Surrogate-model predictions

estimated HSE06 hybrid DFT run on ZnSe (space group F-43m), Ge migration by the interstitial mechanism, zinc-blende, charge +2 finished: migration barrier = 0.81 eV